Machine-learning estimates for real and hypothetical materials

| crystal | space group | system | method | remark | result |
|---|---|---|---|---|---|
| orthorhombic Cd₄OS₃ | No. 31 | Cu_Cd center, in the growth that favours it most | ML-r2SCAN with HSE06 band edges | further charges may be stable | formation energy with Fermi level in mid gap 1.1 eV |
| TaAl₃/InAlAs₂(110) | - | - | ML-r²SCAN | - | interface energy 1.3 J/m² |
| monoclinic Cu₂KSb₂ | No. 12 | (100) surface plane | ML-r²SCAN | - | adsorption energy of H by r2SCAN 0.3 eV |
| IrO₂(110)–ML WSi₂N₄ interface | - | - | ML-r2SCAN+rVV10 with HSE06 band edges | this method failed a lab check | electron barrier 2.2 eV |
| monoclinic PtAg₂Rb₂S₃ | No. 11 | - | ML-r2SCAN+rVV10 | - | shear modulus 13 GPa |
| Hf-terminated aluminium diboride-structured HfB₂(0001) covered by Ni(001) | - | - | ML-r2SCAN+rVV10 | this method failed a lab check | work of separation 5.5 J/m² |
| orthorhombic Co₂NiGeO₆ | No. 19 | - | ML-r²SCAN | - | shear modulus 118 GPa |
| trigonal Th₂KTe₃ | No. 164 | - | ML-r²SCAN | - | estimated band gap 0.0 eV |
| monoclinic CuP₄ | No. 14 | - | ML-r²SCAN | - | shear modulus 48 GPa |
| trigonal Sr₆N₃H₂Cl | No. 164 | - | ML-r²SCAN | - | hole mass 17 m_e |
| rhombohedral Fe₂Ba₃O₆ | No. 167 | - | ML-r2SCAN+U and HSE06 | - | electronic permittivity 4.3 |
| trigonal Ti₁₁LaBa₂H₃N₃O₇ | No. 143 | - | ML-r²SCAN | - | formation energy -2.1 eV per atom |
| CuAlTe₂(110) [I4̄2d] with a Cu₂CdSiTe₄(110) [I4̄2m] overlayer | - | - | ML-r2SCAN+rVV10 | this method failed a lab check | work of separation 0.6 J/m² |
| hexagonal Nb₃La | No. 194 | (0001) surface plane | ML-r²SCAN | - | surface energy 1.1 J/m² |
| CdS(101̄0) [P6₃mc] on Ca₂AsI(101̄4) [R3̄m] | - | - | ML-r2SCAN+rVV10 with HSE06 band edges | - | valence offset (film less substrate) -1.3 eV |
| orthorhombic ZrY₂S₅ | No. 62 | - | ML-r²SCAN | - | estimated band gap 1.6 eV |